Surrogate-model predictions for known or invented materials:

ML-r2SCAN run on Mg3Mo on an a-ZrO2 substrate (remark: a learned potential made the glass) finished: ideal work of separation with unrelaxed surfaces = 2.02 J/m²
ML-r2SCAN run on Cr3Al on amorphous HfO2 (remark: a learned potential made the glass) finished: ideal work of separation with unrelaxed surfaces = 2.40 J/m²
ML-r2SCAN run on crystalline NbAlN2 on amorphous HfSiO4 with 2 O/nm² between them (remark: a learned potential made the glass) finished: ideal work of separation with unrelaxed surfaces = 2.78 J/m²
ML-r2SCAN run on VIn on amorphous SiO2 (remark: a learned potential made the glass) finished: ideal work of separation with unrelaxed surfaces = 0.11 J/m²
ML-r2SCAN run on largely disordered CaNb on an a-HfO2 substrate, with 2 interfacial O atoms per nm² (remark: a learned potential made the glass) finished: ideal work of separation with unrelaxed surfaces = 3.54 J/m²
ML-r2SCAN run on Pb3Ta on amorphous HfSiO4 (remark: a learned potential made the glass) finished: ideal work of separation with unrelaxed surfaces = 0.18 J/m²
ML-r2SCAN run on NbTi on an a-HfO2 substrate, with 4.5 interfacial O atoms per nm² (remark: a learned potential made the glass) finished: ideal work of separation with unrelaxed surfaces = 3.53 J/m²
ML-r2SCAN run on RuSn on amorphous ZrO2 with 4.5 O/nm² between them (remark: a learned potential made the glass) finished: ideal work of separation with unrelaxed surfaces = 2.16 J/m²
ML-r2SCAN run on LuMo on amorphous ZrO2 (remark: a learned potential made the glass) finished: ideal work of separation with unrelaxed surfaces = 4.07 J/m²
ML-r2SCAN run on Ca3Ta on an a-HfSiO4 substrate, with 7 interfacial O atoms per nm² (remark: a learned potential made the glass) finished: ideal work of separation with unrelaxed surfaces = 2.39 J/m²
ML-r2SCAN run on crystalline Al3Re on amorphous ZrO2 (remark: a learned potential made the glass) finished: ideal work of separation with unrelaxed surfaces = 2.48 J/m²
ML-r2SCAN run on Pd3Ba on an a-HfO2 substrate (remark: a learned potential made the glass) finished: ideal work of separation with unrelaxed surfaces = 1.77 J/m²